# A fitted model's guesses for possibly hypothetical materials (not calculations)

We ran ML-RPBE on the (112) surface of VNi4Pt6Sn3 [P4/mmm] and found that its adsorption energy of OH by RPBE is -0.64 eV.
When Sr3Ga3Sn2NbO14 [P321] is calculated with ML-DFT-r2SCAN, the static permittivity is 17.4.
We ran ML-DFT-r2SCAN on MnAg3Zn2 [P4/mmm] and found that its shear modulus is 30.6 GPa.
When Hf4C2PTe [P-4m2] is calculated with ML-DFT-r2SCAN, the plasma frequency is 3.76 eV.
We ran ML-r²SCAN+rVV10 on S and Ga on each other's sites in ZnGa2S4 [P-42m] (charge: 0) and found that its energy to exchange two nearby atoms is 5.60 eV.
When Pd3Sn2P [Cmc2_1] is calculated with ML-DFT-r2SCAN, the bulk modulus is 119 GPa.
When Fm-3m BaTe(100)/Pm-3m ScPd3(111) is calculated with ML-r²SCAN+rVV10 (remark: this method failed a lab check), the work of separation is 1.37 J/m².
We ran ML-r²SCAN+U+rVV10 on a (10-11)-oriented surface of CdNi2F6 [P-31m] and found that its ionization energy is 7.84 eV.
When Fe(110) on SiC(11−20) (4H structure) is calculated with ML-r²SCAN+rVV10 with HSE06 band edges, the electron barrier is 1.38 eV.
We ran ML-DFT-r2SCAN on a (20-1)-oriented surface of Pt2MnAs [P2_1/m] and found that its work function is 4.78 eV.
When Si0.375Ge0.625/Al0.375Ga0.625As0.5625P0.4375 on Ge(110) is calculated with ML-HSE06 + spin-orbit coupling (remark: this method failed a lab check), the electron barrier from the first layer into the second is 0.32 eV.
When Ca4Lu2SnWN8 [Ima2] is calculated with ML-DFT-r2SCAN, the electronic permittivity by r2SCAN is 6.32.
We ran ML-r²SCAN+rVV10 on glassy Si23.7In13.6Na5.1O32.3N25.4 (remark: a learned potential made the glass) and found that its Young's modulus is 115 GPa.
We ran an ML model of a learned potential on glassy germanium-arsenic-selenium (29 at.% Ge, 7 at.% As and 64 at.% Se) and found that its density is 4.03 g/cm³.
When SiO2/HfO2 (amorphous, oxide dipole layer with W/In = 75/25) is calculated with ML-DFT-r2SCAN (remark: a learned potential made the glass; this method failed a lab check; the HfO2 is largely crystalline), the threshold shift is -0.209 V.
We ran ML-DFT-HSE06 on a N substitutional on O in RuBO3 [R-3c] (remark: further charges may be stable) and found that its transition level above valence band (+1/0) is 0.21 eV.
When RuAl(110) on BiOCl(001) (matlockite structure) is calculated with ML-r²SCAN+rVV10 with HSE06 band edges, the electron barrier is -0.11 eV.
We ran ML-r²SCAN+rVV10 on Fm-3m PbF2(110)/I-4 Ni3P(110) (remark: this method failed a lab check) and found that its work of separation is 0.77 J/m².
When ZrCuGeSb [P4/nmm] is calculated with ML-DFT-r2SCAN, the energy of formation is -0.47 eV/atom.
When a (101)-oriented surface of ZrHg2PbSe3S4 [Pnma] is calculated with ML-DFT-r2SCAN, the surface energy is 0.26 J/m2.
We ran ML-DFT-HSE06 on Ra2MgAs2 [Ibam] and found that its electronic permittivity is 7.85.
We ran ML-r²SCAN+rVV10 with HSE06 band edges on the ZrN(100)–ML SnS2 interface (remark: this method failed a lab check) and found that its electron barrier is 0.18 eV.
When CTa4Ru [P4mm] is calculated with ML-DFT-r2SCAN, the bulk modulus is 254 GPa.
When HoSm63 [Fm-3m] is calculated with ML-DFT-r2SCAN, the energy of formation is 0.02 eV/atom.
We ran ML-r²SCAN on a learned potential's paths on La migration by the vacancy mechanism in La2HfO5 [P21/c] (charge: 1, path: the easiest) and found that its migration barrier is 2.14 eV.
When Tl(0001) on top of MoC(10−11) (tungsten carbide structure) is calculated with ML-r²SCAN+rVV10 (remark: this method failed a lab check), the work of separation is 1.66 J/m².
When Ir(111) on top of HfSiO4(101) (zircon structure) is calculated with ML-r²SCAN+rVV10 (remark: this method failed a lab check), the work of separation is 1.19 J/m².
We ran ML-r²SCAN, averaged at 300 K, over all directions on ScGeSe3 [R-3] and found that its mean hole mass is 1.11 mₑ.
When Mo2Ir2Be15 [R-3m] is calculated with ML-DFT-r2SCAN, the bulk modulus is 184 GPa.
We ran ML-DFT-r2SCAN on SrLa4AsP3S [Cmmm] and found that its phonon-limited resistivity at 300 K is 62 μΩ cm.
We ran ML-DFT-r2SCAN on Ba2Al2ZnGa2Cu [Cm] and found that its shear modulus is 28.8 GPa.
We ran ML-DFT-r2SCAN on CeGd2UO8 [Pmmm] and found that its mean electron mass is 4.6 m_e.